Surrogate-model predictions

At the ML-estimated r²SCAN+rVV10 level, the Pd-terminated PdCoO2(0001)–Na(110) interface (remark: this method has passed no lab check, and failed one on pairs that react) shows a work of separation of 1.9 J m-2.
At the ML-estimated r²SCAN+rVV10 level, ZrB12(111) on PrHg(111) shows a work of separation of 3.4 J m-2.
At the ML-estimated r²SCAN+rVV10 level, V3S(110) on Mo2N(001) shows a work of separation of 3.2 J m-2.
At the ML-estimated r²SCAN+rVV10 level, InSb(110) on Rb2S3(110) shows a work of separation of 0.3 J m-2.
At the ML-estimated r²SCAN+rVV10 level, Bi2Ir2O7(111) on Co2B(110) shows a work of separation of 3.2 J m-2.
At the ML-estimated r²SCAN+rVV10 level, Pm-3m VRh3(100) on Fm-3m LuN(100) (remark: this method failed a lab check: work of separation) shows a work of separation of 2.4 J m-2.
At the ML-estimated r²SCAN+rVV10 level, Pd2B(110) on BiO2(100) (remark: this method failed a lab check: work of separation) shows a work of separation of 1.1 J m-2.
According to ML-estimated r²SCAN+rVV10, Pm-3m YZn(100) on F-43m GaAs(110) (remark: this method failed a lab check: work of separation) has a work of separation of 2.2 J m-2.
At the ML-estimated r²SCAN+rVV10 level, Ge3N4(10-10) on As2S3(010) shows a work of separation of 0.9 J m-2.
According to ML-estimated r²SCAN+rVV10, Pm-3m VTc(110) on R-3m TlBiS2(10-11) (remark: this method failed a lab check: work of separation) has a work of separation of 2.2 J m-2.
At the ML-estimated r²SCAN+rVV10 level, ZrRh3(111) on MnPt(101) shows a work of separation of 4.4 J m-2.
According to ML-estimated r²SCAN+rVV10, LiPb(10-11) on Zr3GeO8(001) (remark: this method failed a lab check: work of separation) has a work of separation of 1.5 J m-2.
At the ML-estimated r²SCAN+rVV10 level, Pt2Te3(0001) on Hf2Si(211) shows a work of separation of 1.6 J m-2.
According to ML-estimated r²SCAN+rVV10, Ir(111) on PdSi(011) (MnP structure) (remark: this method has passed no lab check, and failed one on pairs that react) has a work of separation of 3.7 J m-2.
At the ML-estimated r²SCAN+rVV10 level, K3Bi(10-10) on RuAs2(010) shows a work of separation of 0.7 J m-2.
According to ML-estimated r²SCAN+rVV10, Co2AlSi2(0001) on Pd(110) has a work of separation of 4.3 J m-2.
According to ML-estimated r²SCAN+rVV10, Cmcm YSi(010) on P63/mcm Y5Ge3(10-10) has a work of separation of 1.8 J m-2.
At the ML-estimated r²SCAN+rVV10 level, PtCoO2(0001) on HfB2(0001) shows a work of separation of 7.4 J m-2.
According to ML-estimated r²SCAN+rVV10, Ni3Se2(10-11) on ThNi2(0001) has a work of separation of 2.2 J m-2.
At the ML-estimated r²SCAN+rVV10 level, Pd2Si(0001) on YOF(01-12) (remark: this method failed a lab check: work of separation) shows a work of separation of 0.9 J m-2.
According to ML-estimated r²SCAN+rVV10, In(001) on CaBr2(110) (remark: this method failed a lab check: work of separation) has a work of separation of 0.2 J m-2.
At the ML-estimated r²SCAN+rVV10 level, Fe(110) on Al2O3(11−20) (corundum structure) (remark: this method failed a lab check: a work of adhesion's change between two substrates) shows a work of separation of 2 J m-2.
At the ML-estimated r²SCAN+rVV10 level, Re(0001) on Li2Te(110) (remark: this method failed a lab check: work of separation) shows a work of separation of 1.3 J m-2.
According to ML-estimated r²SCAN+rVV10, Hf(0001) on LiTl(110) has a work of separation of 2.3 J m-2.
According to ML-estimated r²SCAN+rVV10, SrWO4(001) on Sr2ZnN2(001) has a work of separation of 0.8 J m-2.
At the ML-estimated r²SCAN+rVV10 level, NbAu2(10-10) on NbGa3(101) shows a work of separation of 4.2 J m-2.
At the ML-estimated r²SCAN+rVV10 level, Al(001) on RhSi(110) (FeSi structure) (remark: this method has passed no lab check, and failed one on pairs that react) shows a work of separation of 2.3 J m-2.
At the ML-estimated r²SCAN+rVV10 level, P42/mnm Ti2N(210) on Fm-3m Fe3Al(100) shows a work of separation of 4.3 J m-2.
According to ML-estimated r²SCAN+rVV10, VTc(110) on Tm2O3(110) (remark: this method failed a lab check: work of separation) has a work of separation of 2.3 J m-2.
According to ML-estimated r²SCAN+rVV10, DyH2(111) on ScPt3(111) has a work of separation of 3 J m-2.
At the ML-estimated r²SCAN+rVV10 level, Cmcm CaTi2O4(001) on R-3 ZnTiO3(0001) (remark: this method failed a lab check: work of separation) shows a work of separation of 2 J m-2.
At the ML-estimated r²SCAN+rVV10 level, Ca4As2O(001) on BaAu2P4(001) shows a work of separation of 1 J m-2.